- YAgS2 [R-3m, no. 166], Y self-interstitial (Y_i), under the most favorable growth conditions for the defect: ML-r2SCAN with HSE06 band edges (remark: further charges may be stable) defect formation enthalpy with the Fermi energy at midgap 3.98 eV
- La2MgO2Se2 [Ibam]: ML-DD-RSH-CAM with spin-orbit coupling predicted bandgap energy 3.78 eV
- β-(Al0.75In0.25)2O3–β-Al0.75In0.5Ga0.75O3 heterointerface, pseudomorphic on β-Al0.5Ga1.5O3(001): an ML model of a dielectric-dependent hybrid+SOC (remark: this method failed a lab check) barrier height for holes going from β-Al1.5In0.5O3 to β-Al0.75In0.5Ga0.75O3 -0.37 eV
- Hg2AgRb3Cl8 [P-3m1, no. 164]: ML-r2SCAN+rVV10 E_form -1.43 eV/atom